## crystalline MgMo on amorphous ZrO2
ML-r2SCAN results
remark: a learned potential made the glass; this method failed a lab check
gate electrode EWF: 3.6 eV

## Sb₃Ag on top of SiO₂
ML-r2SCAN results
remark: a learned potential made the glass; this method failed a lab check
gate electrode EWF: 4.2 eV

## crystalline Mo₃Ru on top of Al₂O₃
ML-r2SCAN results
remark: a learned potential made the glass; this method failed a lab check
gate electrode EWF: 4.4 eV

## largely disordered Hf₃Pd on top of Al₂O₃, with 4.5 O/nm² at the interface
ML-r2SCAN results
remark: a learned potential made the glass; this method failed a lab check
gate electrode EWF: 3.6 eV

## crystalline Cu3Ta on amorphous ZrO2
ML-r2SCAN results
remark: a learned potential made the glass; this method failed a lab check
gate electrode EWF: 3.8 eV

## Ru₃Zn on top of ZrO₂
ML-r2SCAN results
remark: a learned potential made the glass; this method failed a lab check
gate electrode EWF: 4.3 eV

## Mg3Sr on amorphous ZrO2
ML-r2SCAN results
remark: a learned potential made the glass; this method failed a lab check
gate electrode EWF: 3.5 eV

## crystalline WMg on amorphous Al2O3 with 7 O/nm² between them
ML-r2SCAN results
remark: a learned potential made the glass; this method failed a lab check
gate electrode EWF: 3.4 eV